# Neural-network predictions for real and hypothetical materials

* amorphous As56Ge7Se37: an ML model of a learned potential density (d) 4.3 g/cm3